# Values estimated by a neural network for possibly hypothetical materials

## NbO14Te3Tl5 [Cmc2_1]
ML-r2SCAN+SOC results
SOC-induced spin-splitting parameter α (conduction band): 0.1357 eV Å